Machine-learning estimates for possibly hypothetical materials

BiGeNbO6 in P-31m by ML-r2SCAN meta-GGA -> estimated energy gap 2.0 eV
TiNiSi in Pnma, (010)-oriented surface by ML-r2SCAN meta-GGA -> E_vac − EF 4.4 eV
calcium zirconate (CaZrO3) in Pnma, C_O, in the growth that favours it most by ML-r2SCAN with HSE06 band edges (remark: further charges may be stable) -> formation energy for EF in the middle of the band gap 3.3 eV
lead hafnate (PbHfO3) in R-3c, v_Hf by ML-HSE06 hybrid DFT (remark: further charges may be stable) -> charge-state transition level (1+/0) referenced to the VBM 0.5 eV
TiIr3B in Pm-3m by ML-r2SCAN+rVV10 -> bulk modulus 299 GPa
HfZr2IrW2Al3 in Amm2 by ML-r2SCAN meta-GGA -> enthalpy of formation -0.5 eV/atom
Bi3Se2S in P-3m1, bismuth–selenium anti-site defect pair, charge: 0 by ML-r2SCAN+rVV10 -> total energy change on exchanging the positions of two nearby atoms 0.0 eV
titanium ditelluride–1L-h-BN interface by ML-r2SCAN+rVV10 -> unrelaxed work of adhesion 0.3 J m⁻²
ErTl2SeS2F3 in P21 by ML-HSE06 hybrid DFT (remark: 4f levels left out) -> estimated energy gap 1.8 eV
LiCdAlP2 in P-4m2, v_Al, in the growth that favours it most by ML-r2SCAN+rVV10 with HSE06 band edges (remark: further charges may be stable) -> formation energy for EF in the middle of the band gap 2.4 eV
purple plague (111)–1L-MoSe2 interface by ML-r2SCAN+rVV10 -> unrelaxed work of adhesion 0.6 J m⁻²
amorphous Al53Si41Y6 oxynitride with 33% N by an ML model of a learned potential -> density ρ 3.0 g/cm^3
ThHf6ZrO16 in P-42m by ML-r2SCAN meta-GGA -> enthalpy of formation -3.8 eV/atom
ScRh on a Ga2AsSb(001) substrate by ML-r2SCAN meta-GGA -> areal energy density of the interface 0.5 J m⁻²
AlCrInCo4O10 in P4122 by ML-r2SCAN+U -> estimated energy gap 1.3 eV
HfGe2 in P4/nmm by ML-r2SCAN meta-GGA -> shear modulus of elasticity 67 GPa
LiAg6Cd in C2/m by ML-r2SCAN meta-GGA -> shear modulus of elasticity 25 GPa
Cd4TeSeS2 in I-42m, Li on Cd's site by ML-HSE06 hybrid DFT (remark: further charges may be stable) -> charge-state transition level (0/1−) referenced to the VBM 0.1 eV
KNiV3O9 in P-6c2 by ML-r2SCAN meta-GGA (remark: without LO-TO splitting) -> highest Γ-point phonon frequency 1014 cm⁻¹
GaSb0.1875As0.8125–In0.6875Al0.3125As0.5625P0.4375 heterointerface, (001) orientation, at the in-plane lattice constant of GaAs by ML-HSE06+SOC (remark: this method failed a lab check) -> valence band offset ΔEv (positive if lower in In0.6875Al0.3125As0.5625P0.4375) 0.5 eV
K2SiS3 in P21/m, K on S's site by ML-DD-RSH-CAM (remark: further charges may be stable) -> charge-state transition level (0/1−) referenced to the VBM 4.1 eV
amorphous In–Ge–Te (11 at.% In, 21 at.% Ge and 68 at.% Te) by ML-r2SCAN meta-GGA (remark: a learned potential made the glass) -> low-frequency dielectric constant 28
Hf4B3C2 in Cmcm by ML-r2SCAN+rVV10 -> estimated energy gap 0.0 eV
PdGeZr4 in P21/c by ML-r2SCAN meta-GGA -> Drude plasma frequency 2.5 eV